Note: every value here is a machine-learned estimate of the named method's result; none was calculated or measured. Some random noise has been added.

In the ML-predicted r2SCAN description of Zn(0001) on β-NaFeO2-type LiGaO2(100) with B at an areal density of 11.6 nm^-2 where the two meet (remark: not checked against measurements), the relaxed separation energy per unit area is 1.1 J/m².
ML-predicted r2SCAN+rVV10 work of separation after relaxation for the Cu(001)/FeSi-type CoSi(110) interface after the addition of N at 5.5 atoms per nm² (remark: this method has passed no lab check, and failed one on pairs that react): 2.6 J/m2.
Our ML-predicted r2SCAN+rVV10 estimate of the relaxed work of adhesion for an interface holding Cl at a coverage of 0.67 ML between RuAl(110) and WB(112) (α-MoB structure) (remark: this method has passed no lab check, and failed one on pairs that react) is about 0.7 J/m².
Using ML-predicted r2SCAN+rVV10, we find that the relaxed work of separation for CuZn(110) bonded to rock salt-type MgO(110) with a sheet density of 8.0e14 N atoms per cm² in between (remark: this method failed a lab check: a work of adhesion's change between two substrates) is 1.7 J/m².
With exchange and correlation described by ML-predicted r2SCAN+rVV10, the work of separation after relaxation for the NiAl(110)/B-ended YB2(0001) (aluminium diboride structure) interface after the addition of O at 0.19 monolayer coverage (remark: this method has passed no lab check, and failed one on pairs that react) is 3.31 J/m2.
For the W(110)/baddeleyite-type HfO2(-111) boundary decorated with an amount of Cl equivalent to 1/3 ML (remark: this method failed a lab check: a work of adhesion's change between two substrates), we find the ML-predicted r2SCAN+rVV10 relaxed work of adhesion to be 0.5 J/m².
For Pd(111) on Pt-ended delafossite-type PtCoO2(0001) with 12.5 atoms of H per square nanometre where the two meet (remark: this method has passed no lab check, and failed one on pairs that react), we find the ML-predicted r2SCAN+rVV10 relaxed work of separation (impurity left on the energetically preferred surface) to be about 2.36 J/m².
